Values estimated by a neural network:

When a cubic InP(110)/tetragonal CaHI(001) stack is calculated with ML-r²SCAN+rVV10 with HSE06 band edges, the VBM of InP relative to CaHI is 1.33 eV.

When a tetragonal RbAlF₄(001)/orthorhombic Cu₃PSe₄(110) stack is calculated with ML-r²SCAN+rVV10 with HSE06 band edges, the VBM of RbAlF₄ relative to Cu₃PSe₄ is -2.75 eV.